Surrogate-model predictions

When V3Sn(111) (Pm-3n) on top of NaYS2(0001) (R-3m) is calculated with surrogate r²SCAN+rVV10 (remark: this method failed a lab check: work of separation), the work of separation is 1.1 J/m^2.
We ran surrogate r²SCAN+rVV10 on HfW2(100) (Fd-3m) on top of Ag2ZnSnS4(001) (I-42m) (remark: this method failed a lab check: work of separation) and found that its work of separation is 3.6 J/m^2.
When P4132 Mo3Al2C(110) on Fd-3m NdPt2(110) is calculated with surrogate r²SCAN+rVV10, the work of separation is 3.5 J/m^2.
When P6/mmm TaB2(10-12) on F-43m BeS(100) is calculated with surrogate r²SCAN+rVV10 (remark: this method failed a lab check: work of separation), the work of separation is 1.9 J/m^2.
We ran surrogate r²SCAN+rVV10 on HfO2(110) (Fm-3m) on top of Fe2O3(01-12) (R-3c) and found that its work of separation is 2 J/m^2.
When W2B(101) (I4/mcm) on top of SrO(100) (Fm-3m) is calculated with surrogate r²SCAN+rVV10 (remark: this method failed a lab check: work of separation), the work of separation is 1.6 J/m^2.
We ran surrogate r²SCAN+rVV10 on WSi2(110) (I4/mmm) on top of Nb2B3(111) (Cmcm) and found that its work of separation is 3.7 J/m^2.
We ran surrogate r²SCAN+rVV10 on TaNi2(001) (I4/mmm) on top of TaB2(0001) (P6/mmm) and found that its work of separation is 5.3 J/m^2.
We ran surrogate r²SCAN+rVV10 on P63/mmc MnAs(10-10) on P63/mcm Ti5Si3(10-11) and found that its work of separation is 2.7 J/m^2.
We ran surrogate r²SCAN+rVV10 on Pd3S(001) (Cmcm) on top of HfH2(101) (I4/mmm) and found that its work of separation is 2.6 J/m^2.
When CaPtO3(110) (Cmcm) on top of NaBr(110) (Fm-3m) is calculated with surrogate r²SCAN+rVV10, the work of separation is 0.8 J/m^2.
When TaN(10-10) (P-6m2) on top of CoSi2(110) (Fm-3m) is calculated with surrogate r²SCAN+rVV10, the work of separation is 2.6 J/m^2.
When Pm-3m LuMg(100) on I222 Ag2BaSnSe4(001) is calculated with surrogate r²SCAN+rVV10 (remark: this method failed a lab check: work of separation), the work of separation is 3.2 J/m^2.
When PbClF(001) (P4/nmm) on top of InOF(101) (Fddd) is calculated with surrogate r²SCAN+rVV10, the work of separation is 0.4 J/m^2.
We ran surrogate r²SCAN+rVV10 on P-6m2 TaN(10-10) on P63/mmc YSF(0001) (remark: this method failed a lab check: work of separation) and found that its work of separation is 0.7 J/m^2.
When Pt5Se4(001) (P2_1/c) on top of CoAl(110) (Pm-3m) is calculated with surrogate r²SCAN+rVV10, the work of separation is 2.1 J/m^2.